# Estimates from a network trained on simulations for real and hypothetical materials (not first-principles results)

When amorphous Fe0.67Ta0.33 is calculated with ML-DFT-r2SCAN (remark: a learned potential made the glass), the volumetric mass density is 11.77 g cm⁻³.

When amorphous In0.47Ga0.28Ge0.25O1.625 is calculated with ML-r2SCAN+rVV10 (remark: a learned potential made the glass), the volumetric mass density is 5.84 g cm⁻³.

We ran ML-r2SCAN+rVV10 on amorphous Nb0.38P0.12Se0.5 (remark: a learned potential made the glass) and found that its volumetric mass density is 5.47 g cm⁻³.

We ran ML-r2SCAN+rVV10 on amorphous Ge0.19Sb0.27Te0.4Se0.14 (remark: a learned potential made the glass) and found that its volumetric mass density is 5.57 g cm⁻³.

When amorphous Zn0.41Si0.33W0.16Hf0.1O1.75 is calculated with ML-r2SCAN+rVV10 (remark: a learned potential made the glass), the volumetric mass density is 5.03 g cm⁻³.

We ran ML-r2SCAN+rVV10 on amorphous Ag0.05Ge0.45As0.13Se0.37 (remark: a learned potential made the glass) and found that its volumetric mass density is 5.08 g cm⁻³.

We ran ML-r2SCAN+rVV10 on amorphous Hf0.73Mg0.14Ti0.13O1.86 (remark: a learned potential made the glass) and found that its volumetric mass density is 8.24 g cm⁻³.

When amorphous Fe0.4Co0.26Cr0.09B0.25 is calculated with ML-DFT-r2SCAN (remark: a learned potential made the glass), the volumetric mass density is 7.45 g cm⁻³.

When amorphous Si0.56Al0.2Nb0.19Na0.05O1.92 is calculated with ML-r2SCAN+rVV10 (remark: a learned potential made the glass), the volumetric mass density is 2.77 g cm⁻³.

When amorphous Co0.62B0.17N0.21 is calculated with ML-DFT-r2SCAN (remark: a learned potential made the glass), the volumetric mass density is 7.44 g cm⁻³.

When amorphous Ge0.47As0.17Te0.36 is calculated with ML-r2SCAN+rVV10 (remark: a learned potential made the glass), the volumetric mass density is 5.37 g cm⁻³.

When amorphous Ge40Sb22Te29S9 is calculated with ML-r2SCAN+rVV10 (remark: a learned potential made the glass), the volumetric mass density is 5.40 g cm⁻³.